Estimates for ideal, clean interfaces

estimated r²SCAN+rVV10 run on fcc Au(111) deposited on kagome CoSn(10-10) finished: work of separation = 2.62 J/m²
estimated r²SCAN+rVV10 run on tetragonal V5Si3(101) deposited on hexagonal Re(10-10) finished: work of separation = 5.21 J/m²
estimated r²SCAN+rVV10 run on rock-salt LiF(100) deposited on rhombohedral NaLuS2(10-14) finished: work of separation = 0.47 J/m²
estimated r²SCAN+rVV10 run on CsCl-type PrHg(111) deposited on cubic TiIr3(111) finished: work of separation = 3.28 J/m²
estimated r²SCAN+rVV10 run on B2 ErMg(110) deposited on cubic TbHg(111) finished: work of separation = 2.16 J/m²
estimated r²SCAN+rVV10 run on rhombohedral B13C2(01-12) deposited on orthorhombic PdSi(011) finished: work of separation = 3.04 J/m²
estimated r²SCAN+rVV10 run on La(111) on Ti-ended Ti2GaC(0001) (211 MAX structure) (remark: this method has passed no lab check, and failed one on pairs that react) finished: work of separation = 2.76 J/m²
estimated r²SCAN+rVV10 run on orthorhombic LaGaO3(100) deposited on cubic ZnSe(110) finished: work of separation = 1.29 J/m²
estimated r²SCAN+rVV10 run on tetragonal YSi2(001) deposited on tetragonal HfH2(101) finished: work of separation = 2.3 J/m²
estimated r²SCAN+rVV10 run on rhombohedral MgCN2(01-12) deposited on tetragonal SnO2(100) finished: work of separation = 0.62 J/m²
estimated r²SCAN+rVV10 run on pyrochlore Ca2Ta2O7(100) deposited on cubic LaN(100) finished: work of separation = 1.54 J/m²
estimated r²SCAN+rVV10 run on P4/mmm NbIr(110) on Cmcm ZrGe2(021) finished: work of separation = 3.68 J/m²
estimated r²SCAN+rVV10 run on PtSi(011) (MnP type) covered by Nb(110) (remark: this method has passed no lab check, and failed one on pairs that react) finished: work of separation = 3.63 J/m²
estimated r²SCAN+rVV10 run on I41/amd Sn(100) on R-3c NaNO3(11-20) (remark: this method failed a lab check: work of separation) finished: work of separation = 0.3 J/m²
estimated r²SCAN+rVV10 run on C40 NbGe2(0001) deposited on C15 ScNi2(111) finished: work of separation = 4.31 J/m²
estimated r²SCAN+rVV10 run on cubic CaS(100) deposited on tetragonal SnO(001) finished: work of separation = 0.29 J/m²
estimated r²SCAN+rVV10 run on cubic NiAl(110) deposited on perovskite Ti3AlC(100) finished: work of separation = 3.13 J/m²
estimated r²SCAN+rVV10 run on N-terminated Ti3AlN(111) (antiperovskite type) covered by Na(110) (remark: this method has passed no lab check, and failed one on pairs that react) finished: work of separation = 1.22 J/m²
estimated r²SCAN+rVV10 run on cubic ScPt(111) deposited on orthorhombic PbO(100) (remark: this method failed a lab check: work of separation) finished: work of separation = 1.01 J/m²
estimated r²SCAN+rVV10 run on Si-terminated La2SiO5(010) (X1 oxyorthosilicate type) covered by La(001) (remark: this method failed a lab check: a work of adhesion's change between two substrates) finished: work of separation = 1.16 J/m²
estimated r²SCAN+rVV10 run on P4/nmm TaMoN(001) on Fd-3m TiW(111) [bcc (111)] finished: work of separation = 3.39 J/m²
estimated r²SCAN+rVV10 run on P6/mmm TaB2(10-12) on Imm2 Cu2SnTe3(010) finished: work of separation = 1.86 J/m²
estimated r²SCAN+rVV10 run on hexagonal Co(10-10) deposited on cubic ScAl3(110) finished: work of separation = 3.98 J/m²
estimated r²SCAN+rVV10 run on Fd-3m LaPt2(110) on Pm-3m MgPd(110) finished: work of separation = 2.37 J/m²